{"compound": "amorphous Al79S13Ti8 oxide", "method": "ML-hybrid DFT (HSE06)", "remark": "a learned potential made the glass", "predicted band gap (tail states included) [eV]": 4.46}
{"compound": "amorphous Sb12Ga25S63", "method": "ML-r2SCAN+D3", "remark": "a learned potential made the glass", "predicted band gap excluding tail states [eV]": 1.94}
{"compound": "a-GeSiSb (atomic ratio Ge:Si:Sb = 19:30:51)", "method": "ML-hybrid DFT (HSE06)", "remark": "a learned potential made the glass", "predicted band gap excluding tail states [eV]": 1.42}
{"compound": "a-Y–Si–La–O–N (17.1 at.% Y, 11.9 at.% Si, 10.7 at.% La, 49.4 at.% O and 10.8 at.% N)", "method": "ML-hybrid DFT (HSE06)", "remark": "a learned potential made the glass", "predicted band gap (tail states included) [eV]": 4.22}
{"compound": "a-GeAsSeS (atomic ratio Ge:As:Se:S = 22:24:48:6)", "method": "ML-hybrid DFT (HSE06)", "remark": "a learned potential made the glass", "predicted band gap excluding tail states [eV]": 2.14}
{"compound": "a-BiAsS (atomic ratio Bi:As:S = 20:24:56)", "method": "ML-r2SCAN+D3", "remark": "a learned potential made the glass", "predicted band gap excluding tail states [eV]": 1.85}
{"compound": "a-Si–La–Y–O (18.5 at.% Si, 12.7 at.% La, 5.1 at.% Y and 63.7 at.% O)", "method": "ML-DFT (r2SCAN)", "remark": "a learned potential made the glass", "predicted band gap (tail states included) [eV]": 4.57}
{"compound": "a-Sc–Al–Si–Y–O (13.7 at.% Sc, 10.2 at.% Al, 10.2 at.% Si, 3.8 at.% Y and 62 at.% O)", "method": "ML-hybrid DFT (HSE06)", "remark": "a learned potential made the glass", "predicted band gap (tail states included) [eV]": 5.50}